compound, symmetry, functional, reflectivity for light of wavelength 550 nm [%]
ordered MgGa₀.₇₅Al₀.₂₅, "Pmm2, orthorhombic", ML-DFT (r2SCAN), 73
intermetallic Y₂MoCu₃Al₄, "P4̄m2, tetragonal", ML-DFT (r2SCAN), 55
intermetallic Ca₄PtAu₃, "Pmm2, orthorhombic", ML-DFT (r2SCAN), 45
SrPdPtAs2, P21/c, ML-r2SCAN+rVV10, 47